Predictions of a model fitted to DFT for possibly hypothetical materials:

In0.625Ga0.375As/In0.375Al0.625As0.4375Sb0.5625 on Zn0.25Cd0.75Se(001)
functional: ML-HSE06 + SOC
remark: this method failed a lab check
valence band discontinuity ΔEv (positive if higher in In0.625Ga0.375As): -0.23 eV

In0.625Al0.375As0.3125P0.6875/AlP, (001) orientation, at the in-plane lattice constant of GaAs
functional: ML-HSE06 + SOC
remark: this method failed a lab check
valence band discontinuity ΔEv (positive if higher in In0.625Al0.375As0.3125P0.6875): 0.50 eV

In0.5Al0.25Ga0.25As/In0.625Al0.375As0.75P0.25, (001) orientation, at the in-plane lattice constant of InP
functional: ML-HSE06 + SOC
remark: this method failed a lab check
valence band discontinuity ΔEv (positive if higher in In0.5Al0.25Ga0.25As): 0.14 eV

In0.3125Ga0.6875As0.6875P0.3125/AlAs0.25P0.75 on AlP(001)
functional: ML-HSE06 + SOC
remark: this method failed a lab check
valence band discontinuity ΔEv (positive if higher in In0.3125Ga0.6875As0.6875P0.3125): 1.05 eV

InP/In0.1875Al0.8125As0.0625P0.9375 on In0.625Al0.375As(001)
functional: ML-HSE06 + SOC
remark: this method failed a lab check
valence band discontinuity ΔEv (positive if higher in InP): 0.05 eV

In0.875Al0.125Sb/Al0.9375Ga0.0625Sb, (001) orientation, at the in-plane lattice constant of InSb
functional: ML-HSE06 + SOC
remark: this method failed a lab check
valence band discontinuity ΔEv (positive if higher in In0.875Al0.125Sb): 0.11 eV

GaSb/In0.6875Ga0.3125As, (001) orientation, at the in-plane lattice constant of In0.875Al0.125As
functional: ML-HSE06 + SOC
remark: this method failed a lab check
valence band discontinuity ΔEv (positive if higher in GaSb): 0.60 eV

In0.1875Ga0.8125As0.75P0.25/AlP, (001) orientation, at the in-plane lattice constant of InP
functional: ML-HSE06 + SOC
remark: this method failed a lab check
valence band discontinuity ΔEv (positive if higher in In0.1875Ga0.8125As0.75P0.25): 0.68 eV

GaAs0.8125P0.1875/InAs on In0.4375Al0.5625P(001)
functional: ML-HSE06 + SOC
remark: this method failed a lab check
valence band discontinuity ΔEv (positive if higher in GaAs0.8125P0.1875): -0.41 eV

In0.125Ga0.875As/In0.0625Al0.9375As0.3125P0.6875, (001) orientation, at the in-plane lattice constant of GaAs
functional: ML-HSE06 + SOC
remark: this method failed a lab check
valence band discontinuity ΔEv (positive if higher in In0.125Ga0.875As): 0.82 eV

AlAs0.3125Sb0.6875/In0.875Al0.125P, (001) orientation, at the in-plane lattice constant of GaAs
functional: ML-HSE06 + SOC
remark: this method failed a lab check
valence band discontinuity ΔEv (positive if higher in AlAs0.3125Sb0.6875): 0.88 eV

CdS0.875Se0.125/InAs0.375P0.625 on ZnSe0.4375Te0.5625(001)
functional: ML-HSE06 + SOC
remark: this method failed a lab check
valence band discontinuity ΔEv (positive if higher in CdS0.875Se0.125): -1.05 eV

Zn0.875Mg0.125S/Zn0.75Mg0.25S, (001) orientation, at the in-plane lattice constant of Zn0.5625Mg0.4375S
functional: ML-HSE06 + SOC
remark: this method failed a lab check
valence band discontinuity ΔEv (positive if higher in Zn0.875Mg0.125S): 0.14 eV

AlAs0.8125Sb0.1875/In0.875Al0.125P, (110) orientation, at the in-plane lattice constant of InP
functional: ML-HSE06 + SOC
remark: this method failed a lab check
valence band discontinuity ΔEv (positive if higher in AlAs0.8125Sb0.1875): 0.31 eV

ZnSe0.4375Te0.5625/InP, (001) orientation, at the in-plane lattice constant of AlAs0.375Sb0.625
functional: ML-HSE06 + SOC
remark: this method failed a lab check
valence band discontinuity ΔEv (positive if higher in ZnSe0.4375Te0.5625): 0.10 eV

In0.125Ga0.875As/In0.75Al0.25P, (110) orientation, at the in-plane lattice constant of InP
functional: ML-HSE06 + SOC
remark: this method failed a lab check
valence band discontinuity ΔEv (positive if higher in In0.125Ga0.875As): 0.61 eV

GaP0.375Sb0.625/AlSb, (001) orientation, at the in-plane lattice constant of InP
functional: ML-HSE06 + SOC
remark: this method failed a lab check
valence band discontinuity ΔEv (positive if higher in GaP0.375Sb0.625): 0.01 eV

AlSb/Al0.3125Ga0.6875Sb, (110) orientation, at the in-plane lattice constant of InAs
functional: ML-HSE06 + SOC
remark: this method failed a lab check
valence band discontinuity ΔEv (positive if higher in AlSb): -0.30 eV

GaSb/InAs0.375P0.625, (001) orientation, at the in-plane lattice constant of GaSb
functional: ML-HSE06 + SOC
remark: this method failed a lab check
valence band discontinuity ΔEv (positive if higher in GaSb): 0.69 eV

Al0.25Ga0.75As0.125Sb0.875/In0.9375Ga0.0625As on AlSb(001)
functional: ML-HSE06 + SOC
remark: this method failed a lab check
valence band discontinuity ΔEv (positive if higher in Al0.25Ga0.75As0.125Sb0.875): 0.40 eV

Si0.09375Ge0.90625/In0.3125Al0.6875As, (001) orientation, at the in-plane lattice constant of Si0.75Ge0.25
functional: ML-HSE06 + SOC
remark: this method failed a lab check
valence band discontinuity ΔEv (positive if higher in Si0.09375Ge0.90625): 0.75 eV

Al0.9375Ga0.0625P/In0.0625Al0.625Ga0.3125As, (001) orientation, at the in-plane lattice constant of GaAs
functional: ML-HSE06 + SOC
remark: this method failed a lab check
valence band discontinuity ΔEv (positive if higher in Al0.9375Ga0.0625P): -0.56 eV

In0.375Al0.625As0.1875P0.8125/In0.6875Al0.3125As0.625P0.375, (001) orientation, at the in-plane lattice constant of GaAs
functional: ML-HSE06 + SOC
remark: this method failed a lab check
valence band discontinuity ΔEv (positive if higher in In0.375Al0.625As0.1875P0.8125): -0.55 eV

In0.875Ga0.125As/In0.0625Al0.9375Sb, (110) orientation, at the in-plane lattice constant of GaSb
functional: ML-HSE06 + SOC
remark: this method failed a lab check
valence band discontinuity ΔEv (positive if higher in In0.875Ga0.125As): -0.26 eV

In0.0625Ga0.9375As0.6875P0.3125/AlAs, (001) orientation, at the in-plane lattice constant of GaAs
functional: ML-HSE06 + SOC
remark: this method failed a lab check
valence band discontinuity ΔEv (positive if higher in In0.0625Ga0.9375As0.6875P0.3125): 0.48 eV

InP/Al0.75Ga0.25As0.875P0.125, (001) orientation, at the in-plane lattice constant of GaSb
functional: ML-HSE06 + SOC
remark: this method failed a lab check
valence band discontinuity ΔEv (positive if higher in InP): -0.20 eV

MgTe/In0.125Al0.75Ga0.125P0.8125Sb0.1875, (001) orientation, at the in-plane lattice constant of GaAs
functional: ML-HSE06 + SOC
remark: this method failed a lab check
valence band discontinuity ΔEv (positive if higher in MgTe): -0.11 eV

GaAs/ZnSe0.875Te0.125 on GaAs(110)
functional: ML-HSE06 + SOC
remark: this method failed a lab check
valence band discontinuity ΔEv (positive if higher in GaAs): 0.68 eV

Zn0.5Cd0.5Se/In0.8125Al0.1875P, (110) orientation, at the in-plane lattice constant of GaAs
functional: ML-HSE06 + SOC
remark: this method failed a lab check
valence band discontinuity ΔEv (positive if higher in Zn0.5Cd0.5Se): -0.29 eV

Hg0.6875Zn0.1875Cd0.125Te/CdTe on CdTe(001)
functional: ML-HSE06 + SOC
remark: this method failed a lab check
valence band discontinuity ΔEv (positive if higher in Hg0.6875Zn0.1875Cd0.125Te): 0.36 eV

AlAs0.25Sb0.75/In0.5Al0.5As, (001) orientation, at the in-plane lattice constant of In0.875Al0.125As
functional: ML-HSE06 + SOC
remark: this method failed a lab check
valence band discontinuity ΔEv (positive if higher in AlAs0.25Sb0.75): 0.28 eV

In0.8125Al0.1875As/InAs on InP(110)
functional: ML-HSE06 + SOC
remark: this method failed a lab check
valence band discontinuity ΔEv (positive if higher in In0.8125Al0.1875As): -0.17 eV